Machine-learning estimates, not calculations

| Formula | Space group | Case | Theory | Result |
|---|---|---|---|---|
| α-Al₂O₃ | R3̄c, no. 167 | Re substituting for Al next to La substituting for Al | ML-HSE06 | binding energy (positive if they attract) (between neutral defects) 0.33 eV |
| β-Ga₂O₃ | C2/m, no. 12 | Si substituting for O next to Sc substituting for Ga | ML-HSE06 | binding energy (positive if they attract) (Sc_Ga(0) + Si_O(+2) → Sc_Ga–Si_O(+2)) 0.09 eV |